Output of a DFT surrogate for known or invented materials:

When trigonal Ir5Co5Cr2V8(01-11) (P3_121) is calculated with ML-RPBE, the RPBE-calculated hydrogen adsorption energy ΔE_H* is -0.75 eV. When amorphous Ta76Ti16Ba5W3 oxide is calculated with ML-r2SCAN+rVV10 (remark: a learned potential made the glass), the mass per unit volume is 6.95 g/cm³. We ran ML-r2SCAN, quasi-harmonic to first order on monoclinic Os2ZnBa3O9 (C2) and found that its r²SCAN orientation-averaged coefficient of linear thermal expansion at room temperature is 10.1 ppm/K. We ran ML-DFT (r2SCAN) on H2CaO2 (P-3m1) and found that its electronic part of the relative permittivity at the r²SCAN level is 2.57.